Machine-learning estimates, not calculations

| crystal | theory | remark | work of separation [J/m²] |
|---|---|---|---|
| Au (110) (Fm-3m)/BN (110) (F-43m) | ML-estimated r2SCAN+rVV10 | this method failed a lab check: work of separation | 0.8 |
| MoB₂ (10-11) (R-3m)/KBiS₂ (11-20) (R-3m) | ML-estimated r2SCAN+rVV10 | this method failed a lab check: work of separation | 1.7 |